ML estimates:

formula  space group  case  theory  remark  result
YSF  P4/nmm  Mg on Y's site, in the growth that favours it most  ML-r2SCAN with HSE06 band edges  further charges may be stable  formation energy (E<sub>F</sub> = E<sub>g</sub>/2) 1.32 eV
Cs<sub>2</sub>H<sub>2</sub>Cl<sub>3</sub>F  P2<sub>1</sub>2<sub>1</sub>2<sub>1</sub>  -  ML-HSE06  -  estimated energy band gap 6.71 eV
Sm<sub>2</sub>O<sub>2</sub>(SeO<sub>4</sub>)  C2/c  -  ML-r2SCAN  -  average electron effective mass 0.66 mₑ
La<sub>2</sub>MgTaO<sub>6</sub>  P2<sub>1</sub>/c  -  ML-r2SCAN  -  effective mass of a hole (m*<sub>h</sub>) 4.5 mₑ
interface between La (111) and ZnF<sub>2</sub> (100) (rutile type)  -  -  ML-r2SCAN+rVV10 with HSE06 band edges  -  n-type Schottky barrier 0.60 eV
ZrNiW<sub>2</sub>N<sub>6</sub>  P3  -  ML-r2SCAN+rVV10  -  formation energy per atom -0.64 eV atom⁻¹
CaAg3Ta11O30  R3  -  ML-r2SCAN  -  formation energy per atom -2.85 eV atom⁻¹
PbGaF<sub>7</sub>  P2<sub>1</sub>  -  ML-r2SCAN+rVV10, averaged at 300 K  -  average hole effective mass 10.4 mₑ